These calculated values have been blurred a little, so none is exact.

System: the Y_Hf–N_O pair in monoclinic HfO₂ (remark: the host may rearrange around N_O–Y_Hf(+5); N_O–Y_Hf(+5) may not be converged; N_O(+5) may not be converged); functional: approximate PBE0; binding energy ((N_O-Y_Hf)⁵⁺ from N_O⁵⁺ + Y_Hf⁰, isolated defects minus complex): 1.06 eV.
We report the approximate DFT-r2SCAN binding energy ((P_C-V_Si)⁰ from P_C¹⁺ + V_Si¹⁻, isolated defects minus complex) for P on C's site next to a vacancy of Si in 4H-SiC (P63mc) (remark: P_C–v_Si(0) can rearrange into a lower defect; P_C–v_Si can rearrange into a lower defect; v_Si can rearrange into a lower defect) as about 2.29 eV.
We report the approximate DFT-HSE06 binding energy (Fermi energy at the conduction band edge, isolated defects minus complex) for the Re_Mo–O_S pair in 2H-MoS₂ (remark: the donor level of Re_Mo is probably too deep) as 0.07 eV.
In approximate DFT-HSE06, the binding energy (Fermi energy at the conduction band edge, isolated defects minus complex) associated with S on O's site next to Sn on Si's site in α-quartz SiO2 (P3221) (remark: the host may rearrange around S_O–Sn_Si(-1)) is about 0.60 eV.
What does approximate DFT-HSE06 give for the binding energy ((O_P-V_Ga)²⁻ from O_P¹⁺ + V_Ga³⁻, isolated defects minus complex) of the V_Ga–O_P pair in cubic GaP (remark: v_Ga can rearrange into a lower defect)? 2.72 eV.
